amorphous Co42Hf40Al18 oxide; ML-r²SCAN with HSE06's shift (remark: a learned potential made the glass; this method failed a lab check); predicted Tauc gap 4.31 eV
amorphous Si31.8P5.2O35.9N27.1; ML-r²SCAN with HSE06's shift (remark: a learned potential made the glass; this method failed a lab check); predicted Tauc gap 5.29 eV
amorphous AgSiS (atomic ratio Ag:Si:S = 19:26:55); ML-r²SCAN with HSE06's shift (remark: a learned potential made the glass; this method failed a lab check); predicted Tauc gap 2.60 eV
amorphous BaLiSbSe (atomic ratio Ba:Li:Sb:Se = 32:11:7:50); ML-r²SCAN with HSE06's shift (remark: a learned potential made the glass; this method failed a lab check); predicted Tauc gap 2.05 eV